- VZn3 on BeTe(001): ML-r2SCAN interfacial energy 0.88 J/m²